Estimates from a network trained on simulations (not first-principles results)

[ML-r2SCAN] Rh2Pt3In (space group R-3m), neutral Pt vacancy, Pt-rich: formation energy = 1.2 eV
[ML-HSEsol] Bi17Cr6SbO36 (space group P1): predicted band gap = 2.2 eV